According to ML-DFT-r2SCAN, Bi1 In3 Sr2 (space group R-3m) has a sunlight absorbed by an opaque piece of 33 %.
According to ML-DFT-r2SCAN, Au1 Bi4 Ir2 Ni3 (space group P6_3mc) has a sunlight absorbed by an opaque piece of 38 %.
At the ML-DFT-r2SCAN level, Mg3 S4 Ta1 (space group P6_3/mmc) shows a sunlight absorbed by an opaque piece of 71 %.
At the ML-DFT-r2SCAN level, WMoNiGa3 (space group P-1) shows a sunlight absorbed by an opaque piece of 45 %.